Output of a DFT surrogate.

At the ML-r2SCAN+rVV10 with HSE06 band edges level, a ZrSiTe contact to 1L ZrNCl (remark: this method failed a lab check) shows an electron Schottky barrier of 0.3 eV.
At the ML-DFT-HSE06 level, BaBe4In2S9 in P1 shows an ion-clamped dielectric constant of 5.3.
According to ML-DFT-r2SCAN, Y3In5S12 in P21/m has an electronic dielectric permittivity εel (r2SCAN meta-GGA) of 6.8.
According to ML-r2SCAN+rVV10 with HSE06 band edges, orthorhombic FeAl3Si2(001) on an orthorhombic Ca2Ge(001) substrate (remark: this method failed a lab check) has an electron Schottky barrier of 0.5 eV.
At the ML-r2SCAN+rVV10 level, the (011) face of rubidium tetraselenotungstate (Rb2WSe4) in Pnma shows a VBM depth below vacuum of 4.9 eV.
According to ML-r2SCAN+rVV10, hexagonal WC(10-10) with a tetragonal BaTiO3(100) overlayer (remark: this method failed a lab check) has a work of separation of 1.3 J/m2.
According to ML-DFT-r2SCAN, Mg6CdIn2 in P-62m has a heat of formation of -0.1 eV/atom.
At the ML-r2SCAN+rVV10 level, C9H16ClPO5 in P4/nmm shows a hole effective mass mp* of 9 m_0.
At the ML-r2SCAN and r2SCAN+rVV10 level, indium(III) chloride (InCl3) in C2/m shows an ε(0) of 5.6.
According to ML-r2SCAN+U, LaCu3GaTc3O12 in P212121 has a shear elastic modulus of 88 GPa.
According to ML-r2SCAN+rVV10, alpha-phosphorus heptasulfide has a heat of formation of -0.2 eV/atom.
At the ML-r2SCAN+rVV10 level, Cu(001) on Sr-ended SrZrO3(010) (orthorhombic perovskite structure) (remark: this method failed a lab check) shows a work of separation of 1.0 J/m2.
At the ML-G0W0 with spin-orbit coupling level, In5P3S3 in P21/m shows an estimated bandgap of 1.7 eV.
According to ML-DFT-r2SCAN, ScHf3P2O3N in P21/m has a bulk modulus B of 156 GPa.
At the ML model of a calculation of effective masses (r2SCAN on HSE06's structure, without spin-orbit coupling) level, AgCd2AlO4 in R-3m shows an avg. mh* of 1.5 m_0.
At the ML-DFT-HSE06 level, an As-on-Bi antisite defect in scheelite-type bismuth arsenate (remark: further charges may be stable) shows a (+1/0) defect level above the top of the valence band of 0.8 eV.